Estimates, from a fitted model

# ML-estimated highest Γ-point phonon frequency [cm^-1]; ML-estimated compression modulus [GPa]; ML-estimated volume per atom V₀ [Å³/atom]; ML-estimated thermal conductivity κ [W/(m K)]
Gd2MnCuO6: 640 160 11.30 2.66
C2.94Ni0.06H2: 3343 11 10.15 5.4
Cs0.96K0.04Cl: 117 18 36.0 0.75
Nb4BaO11 (R3): 917 140 13.14 1.64
Yb(CoGe3)4: 308 120 16.08 10.4
K3CuNi3Sb2F21: 687 35 14.06 1.63
Rb2PtO2: 518 64 18.90 2.18
B0.98K0.02H3: 2948 6.4 9.68 5.1
Eu2Re2O7: 667 190 12.40 4.58
NbAgN2: 753 170 13.35 7.4
NiPtOF4 (P21/c): 702 76 11.87 2.88
IrN2: 980 350 9.09 104
FeIr2S4: 395 120 17.23 6.5